| Compound | Space group | System | Method | Result |
|---|---|---|---|---|
| BeAlON | P63mc | calculated at 300 K | ML-r2SCAN meta-GGA | isotopically pure lattice thermal conductivity 88 W/mK |
| SiAs2 | C2/m | calculated at 300 K | ML-r2SCAN+rVV10 | isotopically pure lattice thermal conductivity 18.3 W/mK |
| lithium mercury sulfide (Li2HgS2) | I4/mmm | temperature: 300 | ML-r2SCAN+rVV10 | isotopically pure average lattice thermal conductivity at 300 K (r2SCAN, BTE) 5.1 W/mK |
| ScAl3N4 | P63mc | temperature: 300 | ML-r2SCAN meta-GGA | isotopically pure average lattice thermal conductivity at 300 K (r2SCAN, BTE) 81 W/mK |
| sodium samarium rhenium nitride (Na2SmReN4) | P-1 | temperature: 300 | ML-r2SCAN meta-GGA | isotopically pure average lattice thermal conductivity at 300 K (r2SCAN, BTE) 2.69 W/mK |
| barium scandium oxide (Ba2Sc2O5) | Pnma | calculated at 300 K | ML-r2SCAN meta-GGA | isotopically pure lattice thermal conductivity 3.02 W/mK |
| BaCaSc4Se8 | P212121 | - | ML-r2SCAN+rVV10 | isotopically pure average lattice thermal conductivity at 300 K (r2SCAN, BTE) 1.40 W/mK |
| Sr2CuSeO6 | I4/m | calculated at 300 K | ML-r2SCAN meta-GGA | isotopically pure lattice thermal conductivity 2.87 W/mK |